Estimates for ideal, clean interfaces

At the surrogate r2SCAN+rVV10 level, Im-3m Fe(110) on I4/mmm In(001) shows a work of separation of 2.5 J/m². According to surrogate r2SCAN+rVV10, a Rh(111) coating on MoB(110) (remark: this method has passed no lab check, and failed one on pairs that react) has a work of separation of 4.6 J/m². According to surrogate r2SCAN+rVV10, the ScGe(001)/NiSi(111) interface has a work of separation of 2.6 J/m². At the surrogate r2SCAN+rVV10 level, the ZnSe(110)/Bi2Te3(0001) interface shows a work of separation of 0.2 J/m². At the surrogate r2SCAN+rVV10 level, Pnnm Pd2B(010) on Cmcm V2B3(111) shows a work of separation of 3.2 J/m². At the surrogate r2SCAN+rVV10 level, the V8N(100)/BaNb4O6(001) interface shows a work of separation of 2.7 J/m². According to surrogate r2SCAN+rVV10, the TaN(11-20) [P-6m2]/NiPS3(001) interface (remark: this method failed a lab check: work of separation) has a work of separation of 1.8 J/m². According to surrogate r2SCAN+rVV10, the Nb2B3(111)/TaNi3(010) interface has a work of separation of 4.5 J/m².